film of IrO₂(110) on Cr₂O₃(0001); ML-r2SCAN+rVV10 (remark: this method failed a lab check); W_sep 1.93 J m⁻²
film of Al(111) on SrSb₂O₆(11-20); ML-r2SCAN+rVV10 (remark: this method failed a lab check); W_sep 2.67 J m⁻²
film of YPtSb(100) on SrZn₂P₂(10-11); ML-r2SCAN+rVV10 (remark: this method failed a lab check); W_sep 1.04 J m⁻²
film of NdGa₂(10-12) on AlSb(100); ML-r2SCAN+rVV10 (remark: this method failed a lab check); W_sep 1.94 J m⁻²
I4/mmm WSi2(001) on F-43m ZnTe(110); ML-r2SCAN+rVV10 (remark: this method failed a lab check); W_sep 0.97 J m⁻²
film of ZrS₃(001) on cubic GaN(100); ML-r2SCAN+rVV10 (remark: this method failed a lab check); W_sep 1.30 J m⁻²
film of SrMg₂Sb₂(10-11) on Si(100); ML-r2SCAN+rVV10 (remark: this method failed a lab check); W_sep 1.03 J m⁻²
P63mc MoN(11-20) on Cc Cu2SiSe3(010); ML-r2SCAN+rVV10 (remark: this method failed a lab check); W_sep 1.99 J m⁻²
film of TiO₂(112) [I4₁/amd] on SrZnO₂(001); ML-r2SCAN+rVV10 (remark: this method failed a lab check); W_sep 1.89 J m⁻²
film of Bi(01-12) on Si₂CN₄(100); ML-r2SCAN+rVV10 (remark: this method failed a lab check); W_sep 0.53 J m⁻²
film of β-Co(111) on CaMg₂Sb₂(0001); ML-r2SCAN+rVV10 (remark: this method failed a lab check); W_sep 1.68 J m⁻²
film of AlSb(110) on TiSi(110); ML-r2SCAN+rVV10 (remark: this method failed a lab check); W_sep 1.37 J m⁻²
film of tetragonal MoO₂(100) on ScTaO₄(110); ML-r2SCAN+rVV10 (remark: this method failed a lab check); W_sep 1.33 J m⁻²
I4/mcm SrS2(112) on Cmcm InI(001); ML-r2SCAN+rVV10 (remark: this method failed a lab check); W_sep 0.66 J m⁻²
film of Mg₂Si(110) on tetragonal YSi₂(001); ML-r2SCAN+rVV10 (remark: this method failed a lab check); W_sep 1.50 J m⁻²
film of PrMg₂(100) on PbSb₂O₆(10-11); ML-r2SCAN+rVV10 (remark: this method failed a lab check); W_sep 3.95 J m⁻²
C2/c Ta2O5(100) on Pnma YCuS2(101), fit 4; ML-r2SCAN+rVV10 (remark: this method failed a lab check); W_sep 0.87 J m⁻²
film of Mg(0001) on GeC₂N₄(111) [Pn-3m]; ML-r2SCAN+rVV10 (remark: this method failed a lab check); W_sep 1.23 J m⁻²
film of SrTe(100) on CuGaS₂(110); ML-r2SCAN+rVV10 (remark: this method failed a lab check); W_sep 0.40 J m⁻²
I4/mmm NbPd3(001) on P41212 SiO2(101); ML-r2SCAN+rVV10 (remark: this method failed a lab check); W_sep 2.84 J m⁻²
film of AuSn(10-11) on cubic C(111); ML-r2SCAN+rVV10 (remark: this method failed a lab check); W_sep 3.23 J m⁻²
film of Ti₃Se₄(10-10) on GaAs(110); ML-r2SCAN+rVV10 (remark: this method failed a lab check); W_sep 1.01 J m⁻²
film of BaHCl(001) on orthorhombic SrZrO₃(101); ML-r2SCAN+rVV10 (remark: this method failed a lab check); W_sep 0.73 J m⁻²
Pm-3m RuAl(110) on Fd-3m Si(111); ML-r2SCAN+rVV10 (remark: this method failed a lab check); W_sep 3.67 J m⁻²
film of Li₂O(111) on ε-GaSe(0001), lattice match 2; ML-r2SCAN+rVV10 (remark: this method failed a lab check); W_sep 0.27 J m⁻²
film of YH₂(110) on LaBi(100); ML-r2SCAN+rVV10 (remark: this method failed a lab check); W_sep 0.94 J m⁻²
I4/mmm Nd2O2Te(103) on P63/mmc Zr2N2S(0001); ML-r2SCAN+rVV10 (remark: this method failed a lab check); W_sep 1.27 J m⁻²
film of GaP(100) on ZrSe₃(001); ML-r2SCAN+rVV10 (remark: this method failed a lab check); W_sep 0.48 J m⁻²
P42/mnm MnF2(110) on P4/nmm Bi2OS2(001); ML-r2SCAN+rVV10 (remark: this method failed a lab check); W_sep 0.45 J m⁻²
film of CuAlS₂(110) on CuAlS₂(101); ML-r2SCAN+rVV10 (remark: this method failed a lab check); W_sep 0.95 J m⁻²
film of NiAs(10-10) on cubic CdS(110); ML-r2SCAN+rVV10 (remark: this method failed a lab check); W_sep 0.60 J m⁻²
Fm-3m NaCl(100) on R-3m Cs2O(10-14), fit 2; ML-r2SCAN+rVV10 (remark: this method failed a lab check); W_sep 0.34 J m⁻²